C18H20 (#197) / ML-r²SCAN / electronic permittivity 2.66